These calculated values have been blurred a little, so none is exact

{"formula": "anatase (TiO2)", "case": "(N_O–Y_Ti) defect complex", "xc": "approximate HSE06", "remark": "N_O–Y_Ti(+4) has rearranged away from the named sites; N_O–Y_Ti(+4) may not be converged; the host may rearrange around N_O–Y_Ti(+4)", "transition level above valence band (+4/+1) [eV]": 2.33}
{"formula": "zinc-blende ZnS", "sg": "F-43m", "case": "vacancy of S next to a vacancy of S", "xc": "approximate HSE06", "transition level above valence band (0/-2) [eV]": 2.69}
{"formula": "β-Si3N4", "case": "(C_N–O_N) defect complex", "xc": "approximate HSE06", "transition level above valence band (+2/+1) [eV]": 0.04}
{"formula": "beta-Ga2O3", "sg": "No. 12", "case": "(Be_Ga–Li_i) defect complex", "xc": "approximate HSE06", "transition level above valence band (+1/0) [eV]": 0.76}
{"formula": "4H-SiC", "case": "(Al_Si–Si_C) defect complex", "xc": "approximate HSE06", "remark": "Al_Si–Si_C(+4) may not be converged", "transition level above valence band (+4/+1) [eV]": 0.03}
{"formula": "rutile GeO2", "sg": "No. 136", "case": "(V_O–V_O) defect complex", "xc": "approximate HSE06", "remark": "at or just beyond a band edge in HSE06", "transition level above valence band (0/-2) [eV]": 4.21}
{"formula": "monoclinic HfO2", "case": "(N_i–N_i) defect complex", "xc": "approximate HSE06", "transition level above valence band (0/-1) [eV]": 3.07}
{"formula": "wurtzite ZnO", "sg": "P63mc", "case": "Cu on Zn's site next to a vacancy of Zn", "xc": "approximate HSE06", "transition level above valence band (+1/0) [eV]": -0.07}
{"formula": "monoclinic ZrO2", "case": "(Hf_Zr–Sc_Zr) defect complex", "xc": "approximate HSE06", "transition level above valence band (+2/0) [eV]": 0.37}
{"formula": "cuprite Cu2O", "case": "(Cl_O–Zn_Cu) defect complex", "xc": "approximate HSE06", "remark": "Cl_O–Zn_Cu(+2) is lower with its parts further apart", "transition level above valence band (+2/+1) [eV]": 0.28}
{"formula": "alpha-quartz SiO2", "sg": "No. 154", "case": "(Mg_Si–N_O) defect complex", "xc": "approximate HSE06", "remark": "Mg_Si–N_O can rearrange into a lower defect", "transition level above valence band (+1/0) [eV]": 2.52}
{"formula": "hafnon (HfSiO4)", "case": "(La_Hf–Si_Hf) defect complex", "xc": "approximate HSE06", "remark": "the host may rearrange around La_Hf–Si_Hf(+1)", "transition level above valence band (+2/+1) [eV]": 0.09}
{"formula": "bixbyite In2O3", "sg": "No. 206", "case": "C_O defect", "xc": "approximate HSE06", "remark": "the host may rearrange around C_O(+4)", "transition level above valence band (+4/+2) [eV]": 2.08}
{"formula": "AlN", "case": "(Mg_Al–Zr_Al) defect complex", "xc": "approximate HSE06", "transition level above valence band (0/-1) [eV]": 4.81}
{"formula": "cubic Y2O3", "sg": "No. 206", "case": "(F_O–H_i) defect complex", "xc": "approximate HSE06", "transition level above valence band (-1/-2) [eV]": 5.6}
{"formula": "rhombohedral perovskite LaAlO3", "case": "(Hf_Al–Sr_La) defect complex", "xc": "approximate HSE06", "transition level above valence band (+1/0) [eV]": 0}
{"formula": "cubic diamond (C)", "case": "(Ge_C–N_C) defect complex", "xc": "approximate HSE06", "transition level above valence band (+1/0) [eV]": 3.53}
{"formula": "GaAs", "case": "(Ga_As–Mg_Ga) defect complex", "xc": "approximate HSE06", "transition level above valence band (+3/0) [eV]": -0.07}
{"formula": "Si", "case": "Pt_Si defect", "xc": "approximate HSE06", "transition level above valence band (+2/+1) [eV]": -0.35}
{"formula": "α-Al2O3", "sg": "No. 167", "case": "(C_Al–C_Al) defect complex", "xc": "approximate HSE06", "transition level above valence band (+3/+2) [eV]": 0.11}
{"formula": "C-type Sc2O3", "case": "(Zr_Sc–V_O) defect complex", "xc": "approximate HSE06", "transition level above valence band (+2/+1) [eV]": 3.79}
{"formula": "GaN", "case": "(C_Ga–P_N) defect complex", "xc": "approximate HSE06", "remark": "C_Ga–P_N(+1) can rearrange into a lower defect; C_Ga–P_N can rearrange into a lower defect; at or just beyond a band edge in HSE06", "transition level above valence band (+1/0) [eV]": 3.77}
{"formula": "monoclinic HfZrO4", "sg": "No. 7", "case": "(Sr_Hf–Y_Hf) defect complex, compositionally ordered alloy", "xc": "approximate HSE06", "transition level above valence band (-1/-3) [eV]": 1.32}
{"formula": "rutile SnO2", "case": "(In_Sn–Zn_Sn) defect complex", "xc": "approximate HSE06", "remark": "the host may rearrange around In_Sn–Zn_Sn(-1)", "transition level above valence band (-1/-2) [eV]": 1.54}